Surrogate-model predictions

* rutile GeO2 [P42/mnm], Al on Ge's site next to interstitial Co: surrogate HSE06 (remark: shallow levels aren't counted) E_CBM - E(2+/+) 2.76 eV
* monoclinic HfO2 [P21/c], Ba on Hf's site next to P on Hf's site: surrogate HSE06 binding energy Eb (neutral defects, positive if bound) 4.18 eV
* wurtzite ZnO [P63mc], vacancy of O next to interstitial F: ML-predicted HSE06 binding energy Eb ((V_O-Fᵢ)⁻ formed from V_O⁰ + Fᵢ⁻, positive if bound) 0.65 eV
* CuAu-type In₀.₅Ga₀.₅As, Zn_In-Oᵢ, an ordered alloy: estimated HSE06 binding energy Eb (neutral defects, positive if bound) 0.12 eV
* 4H-silicon carbide [P6₃mc, no. 186], Bi_C-Ca_C: estimated HSE06 binding energy Eb (neutral defects, positive if bound) 2.25 eV
* alpha-quartz silica [P3₂21, no. 154], Cᵢ-Crᵢ: ML-predicted HSE06 binding energy Eb ((Cᵢ-Crᵢ)⁺ formed from Cᵢ⁰ + Crᵢ⁺, positive if bound) 2.04 eV
* GaN [P63mc], Ti migration by the interstitial mechanism, wurtzite, charge +4: ML-r²SCAN migration barrier 1.75 eV
* C [Fd-3m], Nb migration by the vacancy mechanism, diamond-cubic, on C's site, paired with a vacancy of C, charge 0: estimated HSE06 migration barrier 9.27 eV
* bixbyite indium oxide, diffusion of interstitial bromine, triply positive: ML-estimated r²SCAN migration barrier 1.47 eV
* zinc-blende cadmium telluride, diffusion of interstitial molybdenum, singly positive: ML-predicted r²SCAN migration barrier 0.74 eV
* β-gallium oxide, diffusion of interstitial niobium, net charge +5: ML-predicted r²SCAN migration barrier 1.6 eV
* corundum alumina, diffusion of interstitial tungsten, net charge 0: ML-r²SCAN migration barrier 2.56 eV